Estimates, from a fitted model

# ML-estimated static dielectric constant ε_s; ML-estimated bulk modulus B [GPa]; ML-estimated enthalpy of formation [eV/atom]; ML-estimated thermal conductivity λ [W m⁻¹ K⁻¹]
BaLi2Ta2Se7: 32.7 41.2 -1.25 0.63
CaIF: 8.3 24.4 -3.03 2.3
PtSe: 14.6 104 -0.32 11
LiSmGeO4: 12.3 116 -2.83 3.2
YbNdSe3O12: 8.6 58 -1.82 2.6
Zn0.25Ba0.75TiO3: 75 124 -3.26 1.8
Er0.4Y0.6FeO3 [Pnma, #62]: 26.2 179 -2.86 3.9
Se3B2: 6.3 18.3 -0.23 9